Estimates for ideal, clean interfaces

When a film of Pm-3m YbIn(110) on I4/m Nb21S8(110) is calculated with ML-estimated r2SCAN+rVV10, the work of separation per unit area is 2.75 J/m2. When TiAl(101) on NaCl(110) (rock salt structure) is calculated with ML-estimated r2SCAN+rVV10 (remark: this method failed a lab check: a work of adhesion's change between two substrates), the interface separation energy is 0.58 J/m2.